Surrogate-model predictions

wurtzite AlN, As on N's site next to N on Al's site
functional: ML-estimated HSE06
binding energy (positive if they attract) (As_N(+2) + N_Al(+2) → As_N–N_Al(+4)): 1.34 eV

wurtzite GaN, interstitial Co next to interstitial Cr
functional: ML-predicted HSE06
energy gain upon Co_i(+1) + Cr_i(0) → Co_i–Cr_i(+1): 0.69 eV

alpha-Al2O3 (R-3c), Sr on Al's site next to interstitial O
functional: estimated HSE06
pair binding energy for a Fermi level at the conduction band's bottom: -0.03 eV

polar orthorhombic HfO2, Li on the Hf site beside Ca replacing a Hf atom
functional: surrogate HSE06
binding energy with pair and constituents neutral: 1.38 eV

diamond cubic Si (Fd-3m), interstitial Be atom in the first coordination shell of the Pt_Si substitutional defect
functional: ML-HSE06
binding energy when E_F lies at mid-gap: 1.22 eV

α-quartz SiO2, Fe atom occupying a Si site beside F on the O site
functional: surrogate HSE06
charge-conserving binding energy for F_O(-1) + Fe_Si(-1) → F_O–Fe_Si(-2): -0.28 eV

4H-SiC, Ga at a site normally held by Si adjacent to Cl at a site normally held by Si
functional: ML-HSE06
binding energy for E_F pinned at the conduction band's bottom: -0.14 eV

Hf0.5Zr0.5O2 in hafnia's polar orthorhombic form, with Hf and Zr in alternate (001) planes, N on O's site next to Ta on Zr's site
functional: surrogate HSE06
pair binding energy at total charge -1: 0.16 eV

rutile GeO2 (P42/mnm), empty O lattice site in the first coordination shell of interstitial Ni
functional: ML-predicted HSE06
energy gain upon v_O(+1) + Ni_i(+1) → v_O–Ni_i(+2): 0.88 eV

diamond-cubic Ge, Sn atom occupying a Ge site paired with interstitial Cu
functional: estimated HSE06
binding energy, neutral complex from neutral partners: 0 eV

zinc-blende SiGe (F-43m), first-neighbour pair formed by one B atom in place of a host Si atom and one C atom in place of a host Ge atom, an ordered alloy
functional: ML-estimated HSE06
binding energy (attraction positive) for B_Si(-1) + C_Ge(0) → B_Si–C_Ge(-1): -0.48 eV

A-La2O3, P_O-O_i pair
functional: ML-predicted HSE06
binding energy when E_F lies at the conduction band's bottom: 0.26 eV

zinc-blende GaAs, Fe on Ga's site next to a vacancy of Ga
functional: estimated HSE06
binding energy of the pair in charge state -3: -0.15 eV

beta-Ga2O3 (C2/m), calcium atom occupying a gallium site next to a scandium atom occupying a gallium site
functional: ML-predicted HSE06
fixed-charge binding energy for Ca_Ga(+1) + Sc_Ga(0) → Ca_Ga–Sc_Ga(+1): 0.15 eV

wurtzite ZnO, nearest-neighbor pair of a Zn_i interstitial and Cl at an O site
functional: ML-HSE06
binding energy in the neutral charge state: -0.62 eV

cubic In2O3, tin substituting for indium beside a sulfur atom occupying an oxygen site
functional: ML-predicted HSE06
binding energy (positive if they attract) (S_O(+6) + Sn_In(+1) → S_O–Sn_In(+7)): -1.85 eV

beta-Si3N4 (P63/m), Ca-on-Si substitution immediately neighbouring the Ba-on-Si substitution
functional: ML-HSE06
fixed-charge binding energy (q = -3): 0.09 eV

BN (F-43m), Si at a site normally held by B paired with Li at an interstitial site at nearest-neighbour distance
functional: estimated HSE06
binding energy associated with Si_B(+1) + Li_i(+1) → Si_B–Li_i(+2): -0.57 eV

HfSiO4 (I41/amd), complex of Ga in place of one Si atom and Si at a Hf site
functional: surrogate HSE06
binding energy (attraction positive) for Ga_Si(-1) + Si_Hf(0) → Ga_Si–Si_Hf(-1): 0.67 eV

monoclinic ZrO2, substitutional Ti on the Zr site in the first coordination shell of the N_i defect
functional: ML-predicted HSE06
complex binding energy for total charge +1: 0.51 eV

bulk 2H-MoS2, substitutional Si on the S site immediately neighbouring the Mg_Mo substitutional defect
functional: ML-predicted HSE06
binding energy (positive if they attract) (between neutral defects): 1.77 eV

MgO (Fm-3m), pair made of substitutional gallium on the magnesium site and interstitial vanadium
functional: estimated HSE
Eb (Ga_{Mg}^{•} + vanadium_{i}^{••} -> (Ga_{Mg}–vanadium_{i})^{•••}, positive = bound): -0.65 eV

zinc-blende GaP, Ba on Ga's site next to Zn on Ga's site
functional: ML-estimated HSE06
binding energy (positive if they attract) (between neutral defects): 0.83 eV